Within ML-r2SCAN with HSE06 band edges, a nitrogen atom occupying a sulfur lattice site (N_S) in Cu2CaGeSe3S (Cm) (remark: further charges may be stable) is found to have a (0/-) level relative to the valence band maximum of 0.17 eV. Within ML-r2SCAN, Ba2CuInS4 (P-4m2) is found to have an ε_elec from r2SCAN of 5.97. Within ML-r2SCAN, Sr2Pd6BAs (Pmm2) is found to have an ω_p of 2.87 eV. Within ML-r2SCAN+rVV10, melt-quenched amorphous Si18.5Mg11.6Hf3.3W2.9O63.8 (remark: a learned potential made the glass) is found to have a tensile modulus of 83 GPa. Within ML-r2SCAN+rVV10, MgTiCo3Te7 (C2/m) is found to have an elastic shear modulus of 29.8 GPa. CaZr5CrSi3Ge3 (Pnnm) was studied in ML-r2SCAN, where its ω_p equals 1.95 eV. Within ML-r2SCAN+rVV10 and HSE06, NaLa(SCNp)3·3H2O (P-3) is found to have a high-frequency relative permittivity of 5.04. MgIn2GeN4 (I-42m) was studied in ML-r2SCAN+rVV10, where its Tr(κ_L)/3 of the isotopically pure material at room temperature (BTE, r2SCAN functional) equals 57 W/mK.